Machine-learned estimates follow: all values approximate what the named method would give, and none is a calculation or measurement. Some random noise has been added.

Property: binding energy; system: one Au atom in place of a host Si atom and substitutional S on the O site on neighbouring sites in SiO2 (remark: all defects neutral); estimated HSE06 value: 2.1 eV.
Applied to the first-neighbour pair formed by the N_O substitutional defect and one Be atom in place of a host Zr atom in monoclinic ZrO2, estimated HSE06 gives the binding energy (energy released when two neutral defects form a neutral pair) as 0.56 eV.
Evaluating the neutral binding energy (referenced to the two isolated neutral defects, positive if pairing is favoured) for the first-neighbour pair formed by interstitial Mn and Ga occupying one Si site in zircon, ZrSiO4 with estimated HSE06 gives about 5.38 eV.
With the estimated HSE06 functional, the complex binding energy (sum of the two neutral formation energies minus that of the neutral pair) for a complex of substitutional B on the Al site and Zn at an interstitial site at nearest-neighbour separation in θ-Al2O3 works out to about 2.40 eV.
Estimated defect-pair binding energy for Fe on the Ce sublattice and Ga occupying one Ce site side by side in fluorite CeO2 (remark: all defects neutral) (estimated HSE06): 1.24 eV.
According to estimated HSE06, the binding energy (neutral pair relative to its separate neutral parts, positive if bound) for the nearest-neighbour configuration of substitutional Al on the Ga site and a single Te atom replacing As in In0.5Ga0.5As, with In and Ga in alternate (001) planes (the real alloy is mostly random) equals about 0.83 eV.
Estimated HSE06 puts the association energy (energy released on pairing, with all species neutral) for an interstitial F atom and the Na_La substitutional defect side by side in La2O3 at about 0.5 eV.
The pair binding energy (neutral charge states, negative if unbound) for zinc-blende InP with substitutional Al on the In site sitting right next to a vacant P site, according to estimated HSE06, is about 0.28 eV.
For a system consisting of a complex of one vanadium atom in an interstitial position and a single C atom replacing O at nearest-neighbour separation in HfO2 (P21/c), the estimated HSE06 neutral complex binding energy is about 5.8 eV.
The neutral binding energy (referenced to the two isolated neutral defects, positive if pairing is favoured) obtained with estimated HSE06 for the 1NN complex of As substituting for W with one Al atom in an interstitial position in WS2 (P63/mmc) is about 2.24 eV.
For the defect formed when the V_W defect captures interstitial Pd in bulk 2H-WSe2, the neutral complex binding energy at the estimated HSE06 level of theory is 2.8 eV.
